Estimated by a model fitted to DFT

ML-HSE06 hybrid DFT run on 4H-silicon carbide, defect pair of silver replacing carbon and boron replacing carbon (AgC–BC) finished: binding energy of the complex for Ag(C)⁺ + B(C)⁻ → (Ag(C)-B(C))⁰ (positive = bound) = 1.27 eV
ML-HSE06 hybrid DFT run on silicon-I, defect pair of a substitutional cobalt atom and an iron interstitial (Co(Si)–Feᵢ) finished: binding energy of the complex for neutral pair from neutral constituents (positive = bound) = 0.87 eV
estimated HSE06 hybrid DFT run on monoclinic zirconium dioxide, defect pair of barium replacing zirconium and lithium replacing zirconium (BaZr–LiZr) (remark: shallow levels aren't counted) finished: E(-/3-) - E_VBM = 1.92 eV
ML-r2SCAN meta-GGA run on rock-salt magnesium oxide, Cᵢ diffusion, -2 charge state finished: migration barrier = 2.24 eV
surrogate HSE06 hybrid DFT run on rhombohedral LAO in R3̄c, no. 167, defect pair of an oxygen-on-aluminum antisite and phosphorus replacing oxygen (OAl–PO) (remark: shallow levels aren't counted) finished: E(2-/3-) - E_VBM = 4.5 eV
ML-estimated HSE06 hybrid DFT run on beta-Ga2O3 in C2/m, Fe on Ga's site next to P on Ga's site (remark: shallow levels aren't counted) finished: E(+/-) - E_VBM = 4.1 eV
surrogate r2SCAN meta-GGA run on zinc-blende gallium arsenide, Feᵢ diffusion, neutral finished: migration barrier = 0.55 eV
ML-predicted HSE06 hybrid DFT run on α-aluminum oxide, defect pair of chlorine replacing oxygen and tin replacing aluminum (ClO–SnAl) finished: binding energy of the complex for Cl(O)⁻ + Sn(Al)⁻ → (Cl(O)-Sn(Al))²⁻ (positive = bound) = 1.06 eV